Within ML-r2SCAN and r2SCAN+rVV10, Be6Cd2InGaTe11 (No. 1) is found to have a static k value of 10.1.